Surrogate-model predictions

Within ML-r2SCAN+rVV10, the cubic Fe (100)/tetragonal Ir3Si (101) interface is found to have an interfacial work of separation of 4.35 J/m^2.

the cubic Nb3Al2C (100)/cubic TaN (100) interface was studied in ML-r2SCAN+rVV10, where its interfacial work of separation equals 3.82 J/m^2.

the tetragonal TaMoN (001)/NaCl-type HoAs (100) interface was studied in ML-r2SCAN+rVV10, where its interfacial work of separation equals 1.24 J/m^2.

Ir(001) on BaO-ended BaTiO3(001) (cubic perovskite structure) was studied in ML-r2SCAN+rVV10 (remark: this method failed a lab check: a work of adhesion's change between two substrates), where its interfacial work of separation equals 1.05 J/m^2.

the orthorhombic Y3Ge4 (001)/orthorhombic Pd3Te2 (110) interface was studied in ML-r2SCAN+rVV10, where its interfacial work of separation equals 2.15 J/m^2.

the hexagonal Zr3Al3C5 (0001)/cubic SrSe (100) interface was studied in ML-r2SCAN+rVV10 (remark: this method failed a lab check: work of separation), where its interfacial work of separation equals 0.66 J/m^2.

Within ML-r2SCAN+rVV10, the α-CdP2 (010)/monoclinic BiVO4 (010) interface is found to have an interfacial work of separation of 0.67 J/m^2.

the hexagonal Ru (0001)/hexagonal LiO (10-10) interface was studied in ML-r2SCAN+rVV10 (remark: this method failed a lab check: work of separation), where its interfacial work of separation equals 0.67 J/m^2.

Within ML-r2SCAN+rVV10, the cubic HfO2 (110)/monoclinic BiO2 (100) interface is found to have an interfacial work of separation of 1.4 J/m^2.

Im-3m Nb(100) on I-42m Cu2CdSiTe4(001) was studied in ML-r2SCAN+rVV10 (remark: this method failed a lab check: work of separation), where its interfacial work of separation equals 2.25 J/m^2.

Within ML-r2SCAN+rVV10, the SnSe (010) [Cmcm]/orthorhombic Sr2Nb2O7 (010) interface is found to have an interfacial work of separation of 0.39 J/m^2.

the cubic V3Sb (110)/monoclinic ZrS3 (001) interface was studied in ML-r2SCAN+rVV10 (remark: this method failed a lab check: work of separation), where its interfacial work of separation equals 4.31 J/m^2.